| Compound | Symmetry | Case | Method | Remark | Result |
|---|---|---|---|---|---|
| strontium sulfate (SrSO4) | Pnma, orthorhombic | - | ML-DFT-r2SCAN | - | high-frequency dielectric constant 2.6 |
| WP2 deposited on Ge(110) | - | - | ML-DFT-r2SCAN | - | interfacial energy γ 1.4 J/m^2 |
| BaSrAl4O8 | Imm2 | - | ML-DFT-r2SCAN | - | static dielectric constant 10 |
| TbAuIn | P-62m | - | ML-DFT-r2SCAN | without LO-TO splitting | highest Γ-point phonon frequency 157 cm-1 |
| BTiTaO6 | P21/c, monoclinic | - | ML-DFT-HSE06 | - | high-frequency dielectric constant 4.7 |
| Al0.1875Ga0.8125N/In0.1875Al0.8125N heterojunction, coherently strained to (0001)-oriented AlN | - | - | ML-HSE06+SOC | this method failed a lab check | valence band offset E_v(first layer) − E_v(second layer) 0.1 eV |
| Gd5As2O10I | C2/m | - | ML-DFT-r2SCAN | - | mean linear CTE at 300 K 10 ppm/K |
| BaAcScZrO6 | P21/m, monoclinic | - | ML-DFT (LDA) | - | high-frequency dielectric constant 4.7 |
| Nb(110) bonded to B-type pentoxide-structured Ta2O5(111) | - | - | ML-r2SCAN+rVV10 with HSE06 band edges | - | Φ_Bn 0.7 eV |
| HfNb2O7(101) surface | Pnma, orthorhombic | - | ML-DFT-r2SCAN | - | valence band maximum below the vacuum level 7.4 eV |
| HgCdTe2 | P-4m2, tetragonal | - | ML-DFT-HSE06 | - | predicted E_g 0.7 eV |
| V6AgSn | Amm2, orthorhombic | - | ML-DFT-r2SCAN | - | predicted E_g 0.0 eV |
| zinc indate (ZnIn2O4) | Fd-3m, cubic | Al at the Zn position | ML-DD-RSH-CAM | further charges may be stable | (+/0) defect level above the top of the valence band 4.1 eV |
| Fe5GaGe2(001) surface | Cmcm, orthorhombic | - | ML-DFT-r2SCAN | - | E_ads(H) from r2SCAN -0.6 eV |
| a-Hf0.81Nb0.11Al0.08Ox | - | - | ML-r2SCAN+rVV10 | a learned potential made the glass | density 8.6 g/cm^3 |
| Ca2ZrTiSn2O10 | P2/c, monoclinic | - | ML-DFT-r2SCAN | - | static dielectric constant 25 |